- Os(0001) deposited on B-ended MgB$_2$(0001) (aluminium diboride structure): ML-r2SCAN+rVV10 (remark: this method failed a lab check) work of separation 5.6 J/m²
- La(111) deposited on VSi$_2$(11$\bar{2}$1) (C40 structure): ML-r2SCAN+rVV10 (remark: this method failed a lab check) work of separation 2.8 J/m²
- Sr(111) deposited on BN(110) (zinc blende structure): ML-r2SCAN+rVV10 (remark: this method failed a lab check) work of separation 1.0 J/m²
- Tl(0001) on SnO2(101) (rutile structure): ML-r2SCAN+rVV10 (remark: this method failed a lab check) work of separation 1.1 J/m²
- Ni(001) on TiO2-ended BaTiO3(001) (cubic perovskite structure): ML-r2SCAN+rVV10 (remark: this method failed a lab check) work of separation 2.1 J/m²
- Mg(0001) deposited on Ti-ended PbTiO$_3$(100) (tetragonal perovskite structure): ML-r2SCAN+rVV10 (remark: this method failed a lab check) work of separation 1.2 J/m²
- Ir(001) deposited on Si-ended RuSi(111) (caesium chloride structure): ML-r2SCAN+rVV10 (remark: this method failed a lab check) work of separation 4.5 J/m²
- Rh(111) deposited on MoO$_2$(100) (tugarinovite structure): ML-r2SCAN+rVV10 (remark: this method failed a lab check) work of separation 2.0 J/m²